Calculated results with some random noise added

We ran approximate HSE06 hybrid DFT on the Be_Ga–Cd_Ga center in wurtzite gallium mononitride in P6_3mc and found that its binding energy (positive if they attract) (Be_Ga(-1) + Cd_Ga(-1) → Be_Ga–Cd_Ga(-2)) is -0.27 eV.
We ran approximate HSE06 hybrid DFT on the Mg_Al–Si_Al center in wurtzite aluminium nitride and found that its binding energy (positive if they attract) (Mg_Al(-1) + Si_Al(+1) → Mg_Al–Si_Al(0)) is 0.58 eV.
When the B_Si–N_O center in α-quartz silicon(IV) oxide in P3_221 is calculated with approximate HSE06 hybrid DFT, the binding energy (positive if they attract) (B_Si(-1) + N_O(0) → B_Si–N_O(-1)) is -0.29 eV.
When the Be_Ga–Ga_As center in ZB gallium monoarsenide is calculated with approximate HSE06 hybrid DFT, the binding energy (positive if they attract) (between neutral defects) is 0.5 eV.
When the Al_Zr–Sr_Zr center in monoclinic zirconium(IV) oxide in P2_1/c is calculated with approximate HSE06 hybrid DFT (remark: the host may rearrange around Al_Zr–Sr_Zr(-1); the host may rearrange around Sr_Zr(0)), the binding energy (positive if they attract) (Al_Zr(-1) + Sr_Zr(0) → Al_Zr–Sr_Zr(-1)) is 1.85 eV.
We ran approximate HSE06 hybrid DFT on the Al_Ga–Vac_O center in monoclinic indium gallium zinc oxide in P2/m (ordered alloy) and found that its binding energy (positive if they attract) (Al_Ga(0) + v_O(+2) → Al_Ga–v_O(+2)) is 0.22 eV.
We ran approximate HSE06 hybrid DFT on the Ge_In–Mo_In center in c-diindium trioxide and found that its binding energy (positive if they attract) (Ge_In(+1) + Mo_In(+2) → Ge_In–Mo_In(+3)) is -0.15 eV.
We ran approximate HSE06 hybrid DFT on the B_Si–C_Si center in beta-trisilicon tetranitride in P6_3/m and found that its binding energy (positive if they attract) (B_Si(0) + C_Si(+1) → B_Si–C_Si(+1)) is 0.6 eV.
When a vacancy of Al next to a vacancy of As in zinc-blende AlAs in F-43m is calculated with approximate HSE06 hybrid DFT (remark: v_Al can rearrange into a lower defect), the binding energy (positive if they attract) (Fermi level at mid-gap) is 2.1 eV.
We ran approximate HSE06 hybrid DFT on the Al_Hf–Y_Hf center in ferroelectric orthorhombic hafnium(IV) oxide and found that its binding energy (positive if they attract) (Al_Hf(-1) + Y_Hf(-1) → Al_Hf–Y_Hf(-2)) is -0.01 eV.
When the N_O–Si_Sc center in cubic scandium sesquioxide in Ia-3 is calculated with approximate HSE06 hybrid DFT, the binding energy (positive if they attract) (N_O(+2) + Si_Sc(+1) → N_O–Si_Sc(+3)) is 0.77 eV.
When the Ca_Al–Zr_Al center in α-aluminum(III) oxide in R-3c is calculated with approximate HSE06 hybrid DFT, the binding energy (positive if they attract) (Ca_Al(0) + Zr_Al(+1) → Ca_Al–Zr_Al(+1)) is 0.54 eV.
When the Ge_La–Zr_La center in A-lanthanum sesquioxide is calculated with approximate HSE06 hybrid DFT, the binding energy (positive if they attract) (Ge_La(-3) + Zr_La(+1) → Ge_La–Zr_La(-2)) is 1.2 eV.
We ran approximate HSE06 hybrid DFT on the Vac_O–H_i center in hexagonal germanium(IV) oxide and found that its binding energy (positive if they attract) (Fermi level at mid-gap) is 0.26 eV.
We ran approximate HSE06 hybrid DFT on F on S's site next to F on S's site in 2H-MoS2 in P63/mmc and found that its binding energy (positive if they attract) (F_S(0) + F_S(0) → F_S–F_S(0)) is 0.25 eV.
We ran approximate HSE06 hybrid DFT on Bi on Si's site next to P on Si's site in diamond cubic Si in Fd-3m and found that its binding energy (positive if they attract) (Bi_Si(0) + P_Si(+1) → Bi_Si–P_Si(+1)) is 0.44 eV.